Estimated by a model fitted to DFT

According to ML-estimated HSE06, the Mn-on-Zr substitution directly beside the Si-on-Zr substitution in monoclinic ZrO2 in P21/c (remark: shallow levels aren't counted) has a -2/-3 thermodynamic level (from VBM) of 4.94 eV.

According to ML-estimated HSE06, Te at a site normally held by O and Al occupying one In site side by side in cubic In2O3 (remark: shallow levels aren't counted) has a +6/+4 level relative to the VBM of 0.6 eV.

According to estimated HSE06, arsenic at a carbon site next to tin replacing a carbon atom in 4H-SiC (remark: shallow levels aren't counted) has a ε(+2/+1) referenced to the valence band edge of 0.52 eV.

At the surrogate HSE06 level, a nearest-neighbor pair of a hafnium atom occupying a tin site and a boron atom occupying a tin site in α-SnO in P4/nmm (remark: shallow levels aren't counted) shows a transition level for +1/0 relative to the VBM of 0.35 eV.

At the ML-HSE06 level, the Be_Al-Be_Al pair in α-Al2O3 (remark: shallow levels aren't counted) shows a +1/0 level, VBM-referenced of 1 eV.

According to estimated HSE06, Y at a site normally held by La and substitutional Zn on the La site on neighbouring sites in A-La2O3 (remark: shallow levels aren't counted) has a transition level above valence band (-1/-3) of 4.84 eV.

According to estimated HSE06, an interstitial Na atom and the W-on-Hf substitution on neighbouring sites in monoclinic HfO2 in P21/c (remark: shallow levels aren't counted) has a thermodynamic charge transition level (0/-2) from the valence band of 5.18 eV.

At the estimated HSE06 level, a complex of one Ba atom in place of a host Zr atom and substitutional Li on the Zr site at nearest-neighbour separation in ZrSiO4 in I41/amd (remark: shallow levels aren't counted) shows a transition level for -2/-3 relative to the VBM of 1.95 eV.